Machine-learning estimates, not calculations

| Compound | Functional | Remark | Work of separation (WoS) [J m⁻²] |
|---|---|---|---|
| fcc Al (110)/hexagonal Li3As (10-10) | ML-r2SCAN+rVV10 | this method failed a lab check: work of separation | 0.8 |
| hexagonal MgB2 (0001)/tetragonal NbAs (101) | ML-r2SCAN+rVV10 | - | 3.6 |
| rhombohedral Bi (0001)/α-Ga (100) | ML-r2SCAN+rVV10 | - | 0.6 |
| CsCl-type SmRh (111)/orthorhombic Si2N2O (100) | ML-r2SCAN+rVV10 | this method failed a lab check: work of separation | 3.3 |
| bcc Nb (111)/cubic Co2MnSi (110) | ML-r2SCAN+rVV10 | - | 3.9 |
| orthorhombic CaAg (001)/PbFCl-type NdOCl (001) | ML-r2SCAN+rVV10 | this method failed a lab check: work of separation | 0.5 |
| Imm2 Cu2SnTe3(101) on P4/mmm MnPt(110) | ML-r2SCAN+rVV10 | - | 1.8 |
| tetragonal HfO2 (101)/trigonal MgI2 (0001) | ML-r2SCAN+rVV10 | - | 0.3 |
| 1T'-MoTe2 (001)/α-GaGeTe (0001) | ML-r2SCAN+rVV10 | this method failed a lab check: work of separation | 0.2 |
| delafossite CuCrO2 (1-102)/tetragonal Ba3TiS5 (001) | ML-r2SCAN+rVV10 | - | 1 |
| rhombohedral Pt3Te4 (0001)/CaCu5-type ThIr5 (0001) | ML-r2SCAN+rVV10 | - | 2.3 |
| L12 VIr3 (111)/rhombohedral NiCl2 (0001) | ML-r2SCAN+rVV10 | this method failed a lab check: work of separation | 0.4 |